Machine-learning estimates for known or invented materials

With ML-r²SCAN, we obtain for YZnSiBO6 (P-1) a rigidity modulus of 73 GPa.

Calculations on the (11$\bar{2}$) surface plane of C$_8$H$_{11}$Cl$_2$NPtSe (P$\bar{1}$, no. 2) with ML-r2SCAN+rVV10 yield an E$_{surf}$ of 0.12 J m⁻².

Calculations on diffusion of interstitial F in BaPF (P2$_1$/m, no. 11) (ion charge: 2, path: the easiest) with ML-r2SCAN on a learned potential's paths yield a migration barrier E$_m$ of 0.46 eV.

Calculations on ordered Mg$_{0.2}$Zn$_{0.8}$Ag (P4/mmm, no. 123) with ML-r²SCAN yield an intraband plasma frequency of 8.49 eV.

Calculations on Bi$_3$Co deposited on hafnium oxide with ML-r²SCAN (remark: a learned potential made the glass; this method failed a lab check) yield an effective work function of 4.39 eV.

With ML-r2SCAN, quasi-harmonic to first order, we obtain for In$_2$Pd$_3$ (Amm2, no. 38) an average linear CTE at 300 K (r2SCAN) of 14.5 ppm/K.

With ML-r2SCAN+rVV10 with HSE06 band edges, we obtain for Cl at the Br position (Cl$_{Br}$) in PrOBr (P4/nmm, no. 129) (remark: further charges may be stable; 4f levels left out) a (0/-1) thermodynamic transition level above the valence band edge of 5.49 eV.

Calculations on the (0001) surface of Ba7As3 (P63mc) with ML-r²SCAN yield an E$_{surf}$ of 0.36 J m⁻².

Calculations on Ca3LaSb3 (P213) with ML-r2SCAN+rVV10 yield a static dielectric constant ε$_0$ of 23.3.

Calculations on the (20$\bar{1}$) surface plane of Ba$_8$AgGe$_2$ (C2/m, no. 12) with ML-r²SCAN yield an E$_{surf}$ of 0.34 J m⁻².

With ML-r²SCAN, we obtain for amorphous Fe50B37Zr13 (remark: a learned potential made the glass) a formation energy per atom of -0.13 eV atom⁻¹.

With ML-r2SCAN+rVV10, we obtain for the (10$\bar{1}$4) surface plane of FeAl$_2$Se$_4$ (P$\bar{3}$m1, no. 164) an E$_{vac}$ − E$_{VBM}$ of 4.78 eV.